Neural-network predictions for possibly hypothetical materials (not first-principles results):

SrGeO3/CaZr0.5Ti0.5O3 on SrTiO3(001) by an ML model of a dielectric-dependent hybrid + SOC (remark: this method failed a lab check) → CBO (CaZr0.5Ti0.5O3 relative to SrGeO3) 2.5 eV
KSbO3/LaAl0.5In0.5O3 on SrTiO3(001) by an ML model of a dielectric-dependent hybrid + SOC (remark: this method failed a lab check) → CBO (LaAl0.5In0.5O3 relative to KSbO3) 3.9 eV